Estimated by a model fitted to DFT

With ML-predicted r2SCAN, we obtain for Ru diffusing interstitially in 3C-silicon carbide (No. 216) (q=0) a migration barrier of 2.24 eV.
With surrogate HSE06, we obtain for a Te–F defect pair (Te_O–F_O) in baddeleyite-type hafnium oxide a binding energy of the complex for neutral defects (positive = bound) of 0.76 eV.
Calculations on a Cl–W defect pair (Cl_i–W_Al) in theta-alumina with estimated HSE06 (remark: shallow levels aren't counted) yield a (4+/3+) charge transition level below the CBM of 5.86 eV.
With ML-r2SCAN, we obtain for W diffusing interstitially in silicon (Si) (q=0) a migration barrier of 1.9 eV.